ML estimates for known or invented materials.

Crystal, Space group, System, Theory, Remark, Result
Ba2Cd2Bi2Te6S, Pbcn, -, ML-r2SCAN+rVV10, without LO-TO splitting, top optical phonon 256 cm-1
"amorphous silicon magnesium oxynitride (Mg/(Si+Mg) = 0.37, N/(N+O) = 0.24)", -, -, ML-r²SCAN, a learned potential made the glass, formation energy -2.43 eV/atom
Er2Mn3Co4B6, R-3m, -, ML-r²SCAN, -, bulk modulus 168 GPa
Ba2PdRuO6, Fm-3m, -, ML-HSE06, -, predicted band gap 0.00 eV
ZrTe2/h-BN monolayer junction, -, -, ML-r2SCAN+rVV10 with HSE06 band edges, this method failed a lab check, electron barrier 3.85 eV
Ce7Rh3, P63mc, -, ML-r²SCAN, -, predicted band gap 0.00 eV
(320)-oriented CdBeS2 surface, Pna21, -, ML-r2SCAN+rVV10, -, ionization energy 6.49 eV
VReP, Pmma, -, ML-r²SCAN, -, bulk modulus 266 GPa
(100)-oriented Na6HgCl8 surface, Fm-3m, -, ML-r²SCAN, -, surface energy 0.20 J/m2
Rh alloyed with Na (T = 650 K), -, -, ML-r²SCAN, -, free energy of segregation to grain boundaries -0.74 eV
"PtGe2(010) contact on BiOBr(001), lattice match 2", -, -, ML-r2SCAN+rVV10 with HSE06 band edges, this method failed a lab check, electron barrier -0.44 eV
Co8Sn, I4/mmm, -, ML-r²SCAN, -, bulk modulus 184 GPa
Sr4Si3ZrO12, P-1, "Si and Zr on each other's sites, charge: 0", ML-r²SCAN, -, energy to exchange two nearby atoms 2.68 eV
ferroelectric orthorhombic ZrO2(210) with a BaTe(100) overlayer, -, -, ML-r2SCAN+rVV10 with HSE06 band edges, -, valence offset (film less substrate) 2.75 eV
TlAcSe4, P4/nbm, (110) surface, ML-r2SCAN+rVV10, -, ionization energy 4.72 eV
AgNpCl6, C2/m, -, ML-HSE06, -, predicted band gap 1.26 eV
(001)-oriented KBa4Sb3O surface, I4/mcm, -, ML-r2SCAN+rVV10, -, surface energy 0.50 J/m2
Ba3In2N4, C2/c, -, ML-r²SCAN, -, mean lattice thermal conductivity with one isotope of each element at 300 K by the Boltzmann equation in r2SCAN 1.52 W/(m K)
Rb3CuSi4, Pmmn, -, ML-r²SCAN, -, shear modulus 10.5 GPa
Mo(110)/LaInO3(100) (orthorhombic perovskite type), -, -, ML-r2SCAN+rVV10 with HSE06 band edges, -, electron barrier 0.76 eV
"Cu(111) on top of BaF2(110), lattice match 3", -, -, ML-r2SCAN+rVV10, this method failed a lab check, work of separation 0.41 J/m²
LaSc2ZrO, P4/mmm, -, ML-r²SCAN, -, bulk modulus 82 GPa
C15H14F2O3S, P-1, -, ML-r2SCAN+rVV10, -, hole mass 11.9 m_e
SiTeO5, Pna21, -, ML-r2SCAN+rVV10, -, predicted band gap 2.88 eV